# ML estimates for real and hypothetical materials (not simulated directly)

Calculations on β-Al0.25Ga1.75O3/β-Al0.5In0.5GaO3 on β-Al1.5Ga0.5O3(001) with an ML model of a dielectric-dependent hybrid with spin–orbit coupling (remark: this method failed a lab check) yield a conduction band offset of the second layer with respect to the first layer of -0.37 eV.
With ML-r2SCAN+rVV10, we obtain for rhombohedral CdY2Cl8 (R-3, #148) (temperature: 300) a directionally averaged lattice thermal conductivity κl at 300 K for a monoisotopic composition (Peierls–Boltzmann equation, r2SCAN) of 0.90 W/(m·K).
With ML-r2SCAN+U, we obtain for monoclinic Ca2Mn2Si4O11(OH)4·2H2O (C2, #5) (remark: without LO-TO splitting) a highest Γ-point phonon frequency of 3699 1/cm.
With ML-r2SCAN+rVV10, we obtain for a-Ge–Te–Se–S (16 at.% Ge, 40 at.% Te, 28 at.% Se and 16 at.% S) (remark: a learned potential made the glass) a formation energy relative to the pure elements of -0.05 eV atom⁻¹.
With ML-r2SCAN with HSE06 band edges, we obtain for Be replacing B in tetragonal InCu2BSe4 (I-4, #82) (in the growth regime where the defect forms most readily) (remark: further charges may be stable) a midgap formation energy of -0.30 eV.
Calculations on orthorhombic Pd2LaBaAs2O2 (Pmma, #51) with ML-r²SCAN yield a bare plasma frequency ωpl of 3.18 eV.
Calculations on orthorhombic AlZnCuRu (Pmmm, #47) with ML-r²SCAN yield a formation energy per atom of -0.35 eV atom⁻¹.
With ML-r2SCAN+rVV10, we obtain for Cd(0001)/LiF(110) (remark: this method failed a lab check) a work of separation of 0.37 J/m^2.